We used a machine-learned model to estimate what the named method would give for every value below; these are not calculations or measurements. Some random noise has been added.

Within the ML-r2SCAN+rVV10 approximation, the work of separation (relaxed separated slabs minus the joined interface, per unit area, with the impurity on its preferred side) for the beryllium(0001)-on-Mo-ended molybdenum diboride (0001) interface carrying boron at a dose of 1.3e15 cm^-2 (remark: this method has passed no lab check, and failed one on pairs that react) takes the value 3.7 J m⁻².
We consider an overlayer of bismuth(0001) on TaN-ended tungsten carbide-structured tantalum nitride (10-11) with 2.00 ML of nitrogen at the buried interface (remark: not checked against measurements), for which the ML-r2SCAN relaxed film-substrate work of separation is 0.36 J m⁻².
The short answer is that the ML-r2SCAN interface segregation energy (referenced to the dopant inside the semiconductor, negative if the best interface site attracts it) for aluminum occupying one Si site at the buried interface of Ni3Ge (Cu3Au type)-covered SiGe(001) (remark: an idealized interface) is -0.9 eV.
The ML-r2SCAN data give the interfacial work of separation (both surfaces relaxed, impurity retained by the one that binds it more strongly) for the chromium(110)/lithium tantalate (10-10) interface after the addition of 2.8 atoms/nm² of zirconium (remark: not checked against measurements) as 1.25 J m⁻².
In this work, the complex binding energy (energy cost of separating the pair) for neutral pair from neutral constituents for a Cd-for-Ge substitution complexed with an In-for-Ge substitution (CdGe–InGe) in zinc-blende SiGe (alloy with ordered site occupancy) at the ML-HSE06 level is 0.5 eV.
Property: binding energy for neutral defects (positive means attraction); system: the Na-Cl pair (Na_Ti–Cl_O) in anatase titanium dioxide (I4_1/amd); ML-HSE06 value: 4.1 eV.
If ML-r2SCAN is used for rock salt-structured tantalum nitride (001) covered first with 7.6 chlorine atoms per square nanometre and then with Al3Sc(111) (remark: not checked against measurements), the resulting relaxed separation work (lower of the values for leaving the impurity on the film or on the substrate) is about 0.71 J m⁻².
Using ML-HSE06, we find that the E_b (positive = bound) for neutral pair from neutral constituents for substitutional Re adjacent to B at an interstitial site in Ge is 2.2 eV.
Going by ML-r2SCAN, the interfacial segregation energy for one silver atom in an interstitial position at the interface that germanium(111) forms with lithium (remark: an idealized interface) should be about -2.3 eV.
With ML-HSE06, the binding energy of the complex (> 0 is attractive) for neutral defects for a vacancy–sodium defect pair ($\mathrm{V_{O}}$–$\mathrm{Na_{Zr}}$) in ZrSiO$_4$ (I4$_1$/amd) is 7.76 eV.
Question: For Fe on Ge's site next to Sr on Ge's site in zinc-blende SiGe (F-43m, an ordered alloy), what is the binding energy (neutral defects, positive means attraction) in ML-HSE06? Answer: 1.3 eV.
ML-HSE06 | Br on O's site next to Sb on Ge's site in alpha-quartz GeO2 (P3121) | association energy for neutral pair from neutral constituents (energy released on pairing) | 0.92 eV
